Estimates, from a fitted model

Columns: ML-estimated volume per atom [Å³]; ML-estimated modulus of compression [gigapascals]
YbY6 is 34.1 37.1
Sr3FeHO4 is 14.17 78
Cr2Fe2S5 is 16.96 72
ZrBiPt is 21.3 125
Na6NiCl8 [Fm-3m, #225] is 22.4 25.4
NaRuF7 is 14.18 14.8
MgH6Au2C4N6 [C2/c, #15] is 13.36 16.1
Ga4Cu15 is 12.36 132
V10ITeF4 is 14.93 88
KCdBP2O8 is 12.90 48.7
K2CuH4O4 is 11.68 31.8
AuIr2 is 15.05 276
Ga2Ge3Mg3O12 [Ia-3d, #230] is 10.29 155
CaH3C2ON3F2 is 10.40 30.2
HoInPt2 is 19.59 130
Ca6W2N6H is 15.23 95